Machine-learning estimates, not calculations

Task: estimate the surrogate HSE06 result for the Li-Li pair (Li<sub>i</sub>–Li<sub>i</sub>) in diamond (C).
Answer: binding energy of the complex (Li<sub>i</sub><sup>+1</sup> + Li<sub>i</sub><sup>+1</sup> → (Li<sub>i</sub>–Li<sub>i</sub>)<sup>+2</sup>, positive = bound) -0.52 eV

Q: What does ML-estimated HSE06 give for the Nb-F pair (Nb<sub>Si</sub>–F<sub>i</sub>) in alpha-quartz SiO<sub>2</sub>?
A: The binding energy of the complex (Nb<sub>Si</sub><sup>+1</sup> + F<sub>i</sub><sup>0</sup> → (Nb<sub>Si</sub>–F<sub>i</sub>)<sup>+1</sup>, positive = bound) is 0.61 eV.

Task: estimate the ML-estimated HSE06 result for Sn on Mo's site next to W on Mo's site in 2H-MoS2 (P63/mmc).
Answer: binding energy of the complex (Sn<sub>Mo</sub><sup>0</sup> + W<sub>Mo</sub><sup>0</sup> → (Sn<sub>Mo</sub>–W<sub>Mo</sub>)<sup>0</sup>, positive = bound) -0.16 eV

Task: estimate the estimated HSE06 result for the Co-Na pair (Co<sub>i</sub>–Na<sub>i</sub>) in zinc blende ZnTe.
Answer: binding energy of the complex (neutral defects, positive = bound) 0.54 eV

Task: estimate the estimated HSE06 result for Si on Ge's site next to Ti on Ge's site in alpha-quartz GeO2 (P3121).
Answer: binding energy of the complex (Fermi level at the host's own trapped hole's level, positive = bound) 0.18 eV

Q: What does surrogate HSE06 give for Mo on Hf's site next to Ta on Hf's site in HfO2 (Pca21)?
A: The binding energy of the complex (Mo<sub>Hf</sub><sup>-2</sup> + Ta<sub>Hf</sub><sup>-1</sup> → (Mo<sub>Hf</sub>–Ta<sub>Hf</sub>)<sup>-3</sup>, positive = bound) is 0.4 eV.

Q: What does ML-HSE06 give for Si on Al's site next to interstitial Cr in wurtzite AlN (P63mc)?
A: The binding energy of the complex (Si<sub>Al</sub><sup>+1</sup> + Cr<sub>i</sub><sup>0</sup> → (Si<sub>Al</sub>–Cr<sub>i</sub>)<sup>+1</sup>, positive = bound) is 0.41 eV.

Task: estimate the surrogate HSE06 result for the Na-Ti pair (Na<sub>Si</sub>–Ti<sub>Si</sub>) in beta-Si<sub>3</sub>N<sub>4</sub>.
Answer: binding energy of the complex (neutral defects, positive = bound) 0.52 eV

Q: What does surrogate HSE06 give for the Se-Mn pair (Se<sub>Te</sub>–Mn<sub>i</sub>) in zinc blende CdTe?
A: The binding energy of the complex (Fermi level in the middle of the gap, positive = bound) is 0.21 eV.

Task: estimate the ML-estimated HSE06 result for the Cl-P pair (Cl<sub>N</sub>–P<sub>N</sub>) in hexagonal GaN.
Answer: binding energy of the complex (Cl<sub>N</sub><sup>0</sup> + P<sub>N</sub><sup>0</sup> → (Cl<sub>N</sub>–P<sub>N</sub>)<sup>0</sup>, positive = bound) 0.1 eV

Q: What does surrogate HSE06 give for the Be-Sn pair (Be<sub>In</sub>–Sn<sub>In</sub>) in bixbyite In<sub>2</sub>O<sub>3</sub>?
A: The binding energy of the complex (Be<sub>In</sub><sup>-1</sup> + Sn<sub>In</sub><sup>+1</sup> → (Be<sub>In</sub>–Sn<sub>In</sub>)<sup>0</sup>, positive = bound) is 0.43 eV.

Task: estimate the surrogate HSE06 result for the In-C pair (In<sub>Ge</sub>–C<sub>i</sub>) in zinc blende SiGe (#216) (long-range-ordered alloy).
Answer: binding energy of the complex (Fermi level at the conduction band minimum, positive = bound) 0.15 eV

Q: What does ML-predicted HSE06 give for O on Si's site next to interstitial Li in diamond cubic Si (Fd-3m)?
A: The binding energy of the complex (O<sub>Si</sub><sup>-1</sup> + Li<sub>i</sub><sup>+1</sup> → (O<sub>Si</sub>–Li<sub>i</sub>)<sup>0</sup>, positive = bound) is 1.35 eV.

Q: What does ML-predicted HSE06 give for the Be-vacancy pair (Be<sub>Zr</sub>–v<sub>O</sub>) in monoclinic ZrO<sub>2</sub> (#14)?
A: The binding energy of the complex (Fermi level in the middle of the gap, positive = bound) is 2.02 eV.

Task: estimate the ML-predicted HSE06 result for the F-Sb pair (F<sub>C</sub>–Sb<sub>Si</sub>) in 3C-SiC (#216).
Answer: binding energy of the complex (Fermi level in the middle of the gap, positive = bound) 0.85 eV

Q: What does estimated HSE06 give for Cu on Ga's site next to S on O's site in beta-Ga2O3 (C2/m)?
A: The binding energy of the complex (Fermi level at the host's own trapped hole's level, positive = bound) is 3.36 eV.

Task: estimate the surrogate HSE06 result for In on Si's site next to a vacancy of Si in Si2N2O (Cmc21).
Answer: binding energy of the complex (In<sub>Si</sub><sup>-1</sup> + v<sub>Si</sub><sup>-2</sup> → (In<sub>Si</sub>–v<sub>Si</sub>)<sup>-3</sup>, positive = bound) -0.33 eV

Task: estimate the surrogate HSE06 result for the I-Mg pair (I<sub>N</sub>–Mg<sub>B</sub>) in h-BN.
Answer: binding energy of the complex (neutral defects, positive = bound) 4.2 eV

Q: What does surrogate HSE06 give for the La-Zn pair (La<sub>Ga</sub>–Zn<sub>Ga</sub>) in zinc blende GaAs (#216)?
A: The binding energy of the complex (Fermi level at the conduction band minimum, positive = bound) is 0.06 eV.

Task: estimate the ML-predicted HSE06 result for the S-H pair (S<sub>O</sub>–H<sub>i</sub>) in cuprite (Cu<sub>2</sub>O).
Answer: binding energy of the complex (S<sub>O</sub><sup>0</sup> + H<sub>i</sub><sup>+1</sup> → (S<sub>O</sub>–H<sub>i</sub>)<sup>+1</sup>, positive = bound) 0.16 eV

Q: What does surrogate HSE06 give for the I-O pair (I<sub>O</sub>–O<sub>Hf</sub>) in monoclinic HfZrO<sub>4</sub> (#7) (long-range-ordered alloy)?
A: The binding energy of the complex (I<sub>O</sub><sup>+1</sup> + O<sub>Hf</sub><sup>-3</sup> → (I<sub>O</sub>–O<sub>Hf</sub>)<sup>-2</sup>, positive = bound) is 3.08 eV.

Task: estimate the ML-predicted HSE06 result for the S-Zn pair (S<sub>O</sub>–Zn<sub>Ti</sub>) in rutile (TiO<sub>2</sub>).
Answer: binding energy of the complex (neutral defects, positive = bound) 2.55 eV

Task: estimate the estimated HSE06 result for the O-Sb pair (O<sub>P</sub>–Sb<sub>In</sub>) in zinc blende InP (#216).
Answer: binding energy of the complex (Fermi level in the middle of the gap, positive = bound) 0.39 eV

Task: estimate the ML-predicted HSE06 result for the C-In pair (C<sub>Al</sub>–In<sub>La</sub>) in rhombohedral perovskite LaAlO<sub>3</sub>.
Answer: binding energy of the complex (C<sub>Al</sub><sup>+2</sup> + In<sub>La</sub><sup>0</sup> → (C<sub>Al</sub>–In<sub>La</sub>)<sup>+2</sup>, positive = bound) 0.4 eV

Q: What does estimated HSE06 give for Cl on S's site next to Se on S's site in 2H-WS2 (P63/mmc)?
A: The binding energy of the complex (Cl<sub>S</sub><sup>0</sup> + Se<sub>S</sub><sup>0</sup> → (Cl<sub>S</sub>–Se<sub>S</sub>)<sup>0</sup>, positive = bound) is -0.04 eV.

Q: What does ML-estimated HSE06 give for Cl on O's site next to interstitial Cu in α-SnO (P4/nmm)?
A: The binding energy of the complex (Cl<sub>O</sub><sup>+1</sup> + Cu<sub>i</sub><sup>+1</sup> → (Cl<sub>O</sub>–Cu<sub>i</sub>)<sup>+2</sup>, positive = bound) is -0.16 eV.

Task: estimate the ML-estimated HSE06 result for the Ag-Sr pair (Ag<sub>In</sub>–Sr<sub>Zn</sub>) in monoclinic InGaZnO<sub>4</sub> (#10) (long-range-ordered alloy).
Answer: binding energy of the complex (Ag<sub>In</sub><sup>-2</sup> + Sr<sub>Zn</sub><sup>0</sup> → (Ag<sub>In</sub>–Sr<sub>Zn</sub>)<sup>-2</sup>, positive = bound) 0.16 eV

Q: What does surrogate HSE06 give for O on F's site next to interstitial Cu in CaF2 (Fm-3m)?
A: The binding energy of the complex (O<sub>F</sub><sup>+1</sup> + Cu<sub>i</sub><sup>+2</sup> → (O<sub>F</sub>–Cu<sub>i</sub>)<sup>+3</sup>, positive = bound) is -0.54 eV.

Q: What does surrogate HSE06 give for the La-C pair (La<sub>Mg</sub>–C<sub>i</sub>) in cubic MgO (#225)?
A: The binding energy of the complex (La<sub>Mg</sub><sup>+1</sup> + C<sub>i</sub><sup>0</sup> → (La<sub>Mg</sub>–C<sub>i</sub>)<sup>+1</sup>, positive = bound) is 0.32 eV.

Q: What does estimated HSE06 give for Al on Zn's site next to interstitial N in wurtzite ZnO (P63mc)?
A: The binding energy of the complex (Fermi level at the valence band maximum, positive = bound) is -0.95 eV.